We used a machine-learned model to estimate what the named method would give for every value below; these are not calculations or measurements. Some random noise has been added.

If ML-predicted r²SCAN is used for a substitutional magnesium atom at the Ge (100) face beneath a layer of a-SiO2 (remark: an idealized interface; a learned potential made the glass), the resulting dopant segregation energy (best interface site relative to the semiconductor interior, negative if the interface is preferred) is about -2.85 eV.
Checked the ML-predicted r²SCAN dopant segregation energy (positive if the dopant prefers the semiconductor interior to every interface site) for interstitial iron located at the Ge (110)/Li (bcc) boundary (remark: an idealized interface) and got -1.3 eV.
The segregation energy (energy change on moving the dopant from inside the semiconductor to its most stable interface site) for interstitial gold at the interface of TiB (relaxed from COD 9008946) on Si (110) (remark: an idealized interface), according to ML-predicted r²SCAN, is -2.32 eV.
The bulk-to-interface segregation energy obtained with ML-predicted r²SCAN for a-Sc0.8Y0.2O1.5 on Si (100) with phosphorus at a site normally held by Si at the interface (remark: an idealized interface; a learned potential made the glass) is -0.4 eV.
For the segregation energy (dopant energy at the best interface site minus that inside the semiconductor) of the Fe/Ge (110) heterointerface hosting tin on the Ge sublattice (remark: an idealized interface), ML-predicted r²SCAN yields -0.2 eV.
Going by ML-predicted r²SCAN, the bulk-to-interface transfer energy (dopant energy at the best interface site minus that in the semiconductor) for a single scandium interstitial in the interfacial region of Au/Si (111) (remark: an idealized interface) should be -3.1 eV.
Checked the ML-predicted r²SCAN interface segregation energy for an interstitial cobalt atom at the interface that Si (110) forms with SrGe (remark: an idealized interface) and got -1.4 eV.
Next is the a-Hf2La2O7/Si (100) heterointerface hosting the manganese interstitial (remark: an idealized interface; a learned potential made the glass), where ML-predicted r²SCAN puts the segregation energy (final minus initial energy as the dopant leaves the semiconductor interior for the best interface site) at -0.01 eV.
ML-predicted r²SCAN puts the segregation energy per dopant atom for the titanium interstitial at the interface between La and Si (111) (remark: an idealized interface) at about -0.39 eV.
The ML-predicted r²SCAN value of the segregation energy per dopant atom for a single fluorine interstitial in the interfacial region of Rh2Si/Si (111) (remark: an idealized interface) is -1.5 eV.
Note on an interstitial ruthenium atom at an interface site in the PtIn2 (relaxed from COD 9009697)/Si (100) stack (remark: an idealized interface): interfacial segregation energy (energy at the preferred interface site, taking the semiconductor interior as zero) with ML-predicted r²SCAN is -1.99 eV.
For reference, the ML-predicted r²SCAN best-site segregation energy (interface minus semiconductor interior) for the Pd_i defect at the plane of contact between a-Nb0.9Ti0.1O2.45 and SiGe (100) (remark: an idealized interface; a learned potential made the glass) is -0.79 eV.
Result for one iron atom in an interstitial position at the interface of Ge (100) with an overlayer of a-TiZrO4 (remark: an idealized interface; a learned potential made the glass), ML-predicted r²SCAN level, segregation energy (energy change on moving the dopant from inside the semiconductor to its most stable interface site): -1.49 eV.
Within the ML-predicted r²SCAN approximation, the best-site segregation energy (interface minus semiconductor interior) for hydrogen at an interstitial site at the Ge (100) face beneath a layer of ScAs (remark: an idealized interface) takes the value about -1.38 eV.
Note that the ML-predicted r²SCAN interfacial dopant segregation energy for sulfur at an interstitial site placed at the BaGe (relaxed from COD 2311050)-on-Si (100) interface (remark: an idealized interface) is -4.50 eV.
